These calculated values have been blurred a little, so none is exact

CdTe (F-43m), migration of interstitial Sb, zinc-blende, charge +1 | approximate r2SCAN (remark: The search reached its limit of time before it had tried every likely hop, so a lower path is likelier than usual) | kinetic barrier to long-range diffusion (in all three dimensions) 0.82 eV
wurtzite AlN (P63mc), B on Al's site next to Li on Al's site | approximate HSE06 | complex binding energy with E_F at mid-gap 0.32 eV
alpha-CaF2, complex of a vacancy on the Ca site and the Ca vacancy | approximate HSE06 (remark: v_Ca–v_Ca(-3) may not be converged; v_Ca–v_Ca(-4) may not be converged) | ε(-3/-4) above the valence band maximum 4.2 eV
monoclinic ZrO2, Ga on Zr's site next to Ti on Zr's site | approximate HSE06 (remark: the host may rearrange around Ga_Zr–Ti_Zr(+1); the host may rearrange around Ga_Zr(+1)) | association energy for Ga_Zr(+1) + Ti_Zr(0) → Ga_Zr–Ti_Zr(+1) 0.26 eV
zinc-blende GaAs, interstitial Sn atom with charge +2 | approximate r2SCAN | long-range migration barrier (in all three dimensions) 1.28 eV
theta-Al2O3 (C2/m), F at a site normally held by O with a single O vacancy as its nearest neighbour | approximate HSE06 | binding energy of the pair in charge state +1 0.6 eV
zinc-blende SiGe (F-43m), complex of a vacancy on the germanium site and interstitial fluorine, an ordered alloy | approximate HSE06 (remark: v_Ge–F_i can rearrange into a lower defect) | energy of the -1/-2 transition above the valence band top 1.18 eV
BN (P63/mmc), Cl(i)^+1, hexagonal | approximate r2SCAN (remark: The lowest form's or the saddle's largest moves, in the smaller cell and then in HSE06, add up to over 0.8 Å, so HSE06's value is less sure) | kinetic barrier to long-range diffusion (within the (0 0 1) plane) 0.08 eV
wurtzite GaN, substitutional C on the N site next to the P_N substitutional defect | approximate HSE06 | binding energy (positive if they attract) (C_N(0) + P_N(0) → C_N–P_N(0)) 0.16 eV
beta-Si3N4 (P63/m), P substituting for Si and the O-on-N substitution on neighbouring sites | approximate HSE06 (remark: the host may rearrange around O_N(-1)) | binding energy (positive if they attract) (O_N(-1) + P_Si(-1) → O_N–P_Si(-2)) 1.78 eV
4H-SiC, complex of Al replacing a Si atom and an Al_Si substitution | approximate HSE06 | distance of the 0/-1 level below the conduction band 2.76 eV
HfO2 (P21/c), S(O) diffusing via V(O) carrying total charge +2, monoclinic | approximate r2SCAN | energy barrier for diffusion (excluding formation) (within the (1 0 0) plane) 2.41 eV
α-quartz SiO2, C on Si's site next to interstitial Li | approximate HSE06 (remark: C_Si–Li_i can rearrange into a lower defect) | E_B (neutral) 2.23 eV
InGaAs2, interstitial Au atoms in the +1 charge state, ordered zinc-blende | approximate r2SCAN | migration enthalpy (within the (0 0 1) plane) 0.42 eV
diamond cubic Si (Fd-3m), S_Si substitution beside substitutional Ge on the Si sublattice | approximate HSE06 | stabilization energy of the pair in Ge_Si(0) + S_Si(0) → Ge_Si–S_Si(0) -0.01 eV
cubic Sc2O3, F on O's site next to Zr on Sc's site | approximate HSE06 | ε(+2/+1) above the valence band maximum 4.87 eV
hexagonal La2O3, Zr atom occupying a La site next to a La vacancy | approximate HSE06 (remark: the host may rearrange around Zr_La–v_La(-4); Zr_La–v_La(-4) may not be converged) | ε(-3/-4) referenced to the valence band edge 5.26 eV
zinc-blende ZnS (F-43m), empty S lattice site and a single S vacancy on neighbouring sites | approximate HSE06 | location of ε(+2/0) above the valence band edge 1.86 eV
Hf0.5Zr0.5O2 in hafnia's polar orthorhombic form, with Hf and Zr in alternate (001) planes, 1NN complex of interstitial H with a vacancy left by a missing Zr atom | approximate HSE06 (remark: the host may rearrange around v_Zr–H_i(0)) | distance of the 0/-1 level below the conduction band 3.77 eV
rutile TiO2, Ca interstitial, q = +2 | approximate r2SCAN (remark: The test that the top is a first-order saddle didn't settle) | migration barrier (along [0 0 1]) 1.6 eV
ZnTe (F-43m), interstitial indium diffusion, zinc-blende, charge +3 | approximate HSE06 (remark: In r2SCAN a form with the displaced host atom further from the guest, or the host further rearranged, lies up to 0.9 eV below the lowest compact form) | energy barrier for diffusion (excluding formation) (in all three dimensions) 1.02 eV
hafnon, HfSiO4, N atom occupying an O site next to a P atom occupying a Si site | approximate HSE06 | energy lowering upon pairing, N_O(-1) + P_Si(-1) → N_O–P_Si(-2) -0.03 eV
rhombohedral LaAlO3, nearest-neighbour configuration of the O monovacancy and the O vacancy | approximate HSE06 | energy lowering upon pairing, v_O(+1) + v_O(+1) → v_O–v_O(+2) -0.19 eV
GaP (F-43m), +2 state of Si on interstitial sites, zinc-blende | approximate HSE06 | migration barrier (in all three dimensions) 0.74 eV